Surrogate-model predictions

Formula & Symmetry & Case & Method & Remark & Result \\
\hline
Hf0.5Zr0.5O2 in hafnia's polar orthorhombic form, with Hf and Zr in alternate (001) planes & - & scandium at a zirconium site next to a missing hafnium atom & ML-predicted HSE06 & - & neutral complex dissociation energy 0.74 eV \\
polar orthorhombic HfO2 & - & nearest-neighbour pair of the Cr interstitial and the La-on-Hf substitution & estimated HSE06 & - & binding energy (positive if they attract) (La_Hf(-1) + Cr_i(+4) → La_Hf–Cr_i(+3)) 1.04 eV \\
α-Al2O3 & - & single Sn atom replacing Al in the first coordination shell of the O vacancy & ML-estimated HSE06 & shallow levels aren't counted & ε(-1/-2) referenced to the valence band edge 7.33 eV \\
MgO & - & Ge_Mg + V_Mg complex carrying total charge -2, rock-salt & ML-predicted HSE06 & - & activation energy for migration 2.22 eV \\
4H-SiC & - & boron atom occupying a carbon site next to a Cl_i interstitial & ML-predicted HSE06 & shallow levels aren't counted & thermodynamic charge transition level (+2/+1) from the valence band 0.26 eV \\
alpha-GaN & - & W_Ga-V_Ga pair & ML-HSE06 & - & binding energy for E_F pinned at the conduction band's bottom 1.78 eV \\
zircon-type ZrSiO4 & - & Mg at a site normally held by Zr and La occupying one Zr site on neighbouring sites & ML-estimated HSE06 & - & charge-conserving binding energy for La_Zr(-1) + Mg_Zr(0) → La_Zr–Mg_Zr(-1) 0.51 eV \\
monoclinic ZrO2 & - & nearest-neighbour configuration of the Na_i defect and Mg on the Zr sublattice & ML-predicted HSE06 & shallow levels aren't counted & energy of the +1/-1 transition below the conduction band bottom 4.12 eV \\
GeO2 & P42/mnm & S(i) [-2], rutile & surrogate HSE06 & - & kinetic barrier to long-range diffusion 0.71 eV \\
wurtzite BeO & - & diffusing Bi interstitials in charge state +5 & ML-predicted HSE06 & - & migration barrier 3.78 eV \\
Ge & - & interstitially diffusing Cd carrying total charge +2, diamond-cubic & ML-estimated HSE06 & - & kinetic barrier to long-range diffusion 0.39 eV \\
hexagonal La2O3 & P-3m1 & S on O's site next to Sr on La's site & ML-predicted HSE06 & shallow levels aren't counted & energy of the +1/-1 transition above the valence band top 2.23 eV \\